A fitted model's guesses for known or invented materials (not first-principles results).

Task: estimate the ML-r2SCAN+rVV10 with HSE06 band edges result for a Ru(0001) coating on olivine-structured BeAl₂O₄(101).
Answer: Schottky barrier height for electrons 4.7 eV

Q: What does ML-r2SCAN+rVV10 give for the (015) surface of Sc6Pt5 (space group Immm)?
A: The electron work function is 3.3 eV.

Q: What does ML-r2SCAN+rVV10 give for SrBiSe₃ (space group C2/m)?
A: The estimated E_gap is 0.8 eV.

Task: estimate the ML-r²SCAN result for La₁₀Y₃Sc₅Ge₁₂ (space group R3m).
Answer: heat of formation -0.9 eV atom⁻¹

Q: What does ML-r2SCAN+rVV10 give for TaTe2 (space group P63/mmc)?
A: The α_V/3 at room temperature is 11 ×10⁻⁶ K⁻¹.

Task: estimate the ML-r2SCAN with HSE06 band edges result for LaGa2 on Si(111), with segregated Te (remark: this method failed a lab check).
Answer: Schottky barrier height for electrons 0.3 eV

Task: estimate the ML-r2SCAN with HSE06 band edges result for VRh3 on InAlP2(001) (remark: this method failed a lab check).
Answer: Schottky barrier height for electrons 1.1 eV

Task: estimate the ML-r2SCAN+rVV10 result for melt-quenched amorphous Zn₂₅.₄Mg₁₃.₉Ga₄.₈In₃.₈O₅₂.₂ (remark: a learned potential made the glass).
Answer: Young's modulus (Y) 102 GPa

Task: estimate the ML-HSE result for CaH₄C₅N (space group P3).
Answer: estimated E_gap 3.1 eV

Task: estimate the ML-r²SCAN result for Ti₂Ga₈Ni₄PtRh (space group R-3m).
Answer: ω_p 3.5 eV

Q: What does ML-r²SCAN give for crystalline Zr3ScN4 on amorphous ZrO2 (remark: a learned potential made the glass)?
A: The unrelaxed interfacial separation energy per unit area is 2.5 J m⁻².

Q: What does ML-r2SCAN+rVV10 with HSE06 band edges give for a W(110) coating on rock salt-structured NaF(110)?
A: The Schottky barrier height for electrons is 2.5 eV.